Neural-network predictions for known or invented materials (not calculations)

We ran ML-r2SCAN on a-Co<sub>66</sub>Y<sub>12</sub>Ti<sub>5</sub>P<sub>17</sub> (at.%) (remark: a learned potential made the glass) and found that its density is 7.12 g/cm³. When BaAl<sub>2</sub>O<sub>4</sub> (barium aluminum oxide) [No. 11] is calculated with ML-r2SCAN, the hole mass is 1.64 m_e.